Machine-learning estimates, not calculations

According to surrogate HSE, Ag on Ge's site next to Mg on Ge's site in diamond-cubic Ge in Fd-3m (remark: shallow levels aren't counted) has a (-2/-3) defect level above the top of the valence band of 0.72 eV.

According to ML-estimated HSE, the (Mn(Si) + Na(Zr)) complex in zircon (ZrSiO4) (remark: shallow levels aren't counted) has a (-4/-5) defect level above the top of the valence band of 5.14 eV.

According to surrogate HSE, the (F(O) + Cu(i)) complex in sapphire (Al2O3) has a binding energy for neutral pair from neutral constituents (energy released on pairing) of 3.06 eV.

According to ML-predicted HSE, the (N(P) + Sn(Ga)) complex in GaP has a binding energy for (N(P)–Sn(Ga))⁻¹ formed from N(P)⁰ + Sn(Ga)⁺¹ + 2 e⁻ (energy released on pairing) of 0.56 eV.

According to ML-estimated HSE, the (Si(B) + Cu(i)) complex in cubic BN in F-43m has a binding energy for (Si(B)–Cu(i))⁺³ formed from Si(B)⁺¹ + Cu(i)⁺² (energy released on pairing) of -1.38 eV.

According to ML-predicted HSE, Ge on Cd's site next to Ti on Cd's site in zinc-blende CdTe in F-43m (remark: shallow levels aren't counted) has a (+3/+2) defect level above the top of the valence band of 0.28 eV.

According to surrogate HSE, the (Re(Si) + V(N)) complex in beta-Si3N4 has a binding energy for (Re(Si)–V(N))⁻⁴ formed from Re(Si)⁻² + V(N)⁻² (energy released on pairing) of 1.89 eV.

At the ML-predicted HSE level, the (Be(Hf) + Sr(Hf)) complex in baddeleyite-type HfO2 (remark: shallow levels aren't counted) shows a (+1/0) defect level below the bottom of the conduction band of 5.15 eV.